Calculated results with some random noise added

In on Si's site next to interstitial Cr in diamond cubic Si in Fd-3m was studied in approximate hybrid DFT (HSE06), where its transition level above valence band (+1/0) equals 0.29 eV. Within approximate hybrid DFT (HSE06), the C_Ga–O_N center in wurtzite GaN in P63mc is found to have a transition level above valence band (+2/+1) of 2.4 eV. Within approximate hybrid DFT (HSE06), the Ca_Al–Zn_Al center in sapphire (Al2O3) (remark: the host may rearrange around Ca_Al–Zn_Al(+1)) is found to have a transition level above valence band (+1/0) of 0.41 eV. La on Zr's site next to Ti on Hf's site in HfZrO4 in Pc (an ordered alloy) was studied in approximate hybrid DFT (HSE06), where its transition level above valence band (-1/-2) equals 4.2 eV. Within approximate hybrid DFT (HSE06), the Vac_O–Vac_O center in MgO in Fm-3m is found to have a transition level above valence band (+2/+1) of 3.24 eV. Within approximate hybrid DFT (HSE06), the Al_Hf–S_O center in monoclinic HfO2 in P21/c (remark: the host may rearrange around Al_Hf–S_O(+5); Al_Hf–S_O(+5) may not be converged; a level of Al_Hf–S_O may be missing) is found to have a transition level above valence band (+5/+3) of 0.46 eV. The Vac_N–Vac_Si center in sinoite (Si2N2O) was studied in approximate hybrid DFT (HSE06) (remark: v_N–v_Si(-1) can rearrange into a lower defect; v_N–v_Si(-2) can rearrange into a lower defect; v_N–v_Si can rearrange into a lower defect), where its transition level above valence band (-1/-2) equals 2.95 eV. Within approximate hybrid DFT (HSE06), the N_O–Sn_In center in bixbyite In2O3 is found to have a transition level above valence band (+1/0) of 2.11 eV.